HfSnTe4 (Cmc21, No. 36) / ML-r²SCAN+rVV10 and r²SCAN / magnitude of dh: 7.20 pC/N